According to ML-r2SCAN meta-GGA, Cs₂Cr₃Te₆PdS₂ (I4/m) has a bulk modulus of 32.9 GPa.
According to ML-r2SCAN meta-GGA, Sc₁₀V₃Co₆Au₂N₂₇ (P3) has a bulk modulus of 187 GPa.
At the ML-r2SCAN meta-GGA level, Rb₂SnF₆ (P3̄m1) shows a bulk modulus of 28.4 GPa.
According to ML-r2SCAN meta-GGA, NbBe2C2 (P-3m1) has a bulk modulus of 257 GPa.
According to ML-r2SCAN meta-GGA, Mn₈Mg (R3̄) has a bulk modulus of 65 GPa.
According to ML-r2SCAN meta-GGA, Nd₃Mg₃Mn₁₂Sn₂ (Pbam) has a bulk modulus of 58 GPa.
At the ML-r2SCAN+rVV10 level, HfW3Cl10 (P2/m) shows a bulk modulus of 14.6 GPa.
According to ML-r2SCAN+U, Ag₂BiNi₂V₂O₈(PO₄) (C2/c) has a bulk modulus of 109 GPa.
According to ML-r2SCAN meta-GGA, AcPd₂H (C2/m) has a bulk modulus of 88 GPa.
According to ML-r2SCAN meta-GGA, La2Cu4AgGe3 (P-4m2) has a bulk modulus of 99 GPa.
At the ML-r2SCAN+U level, SrPdO₃ (R3̄) shows a bulk modulus of 119 GPa.
According to ML-r2SCAN meta-GGA, Sc₆HfRh₅ (Immm) has a bulk modulus of 130 GPa.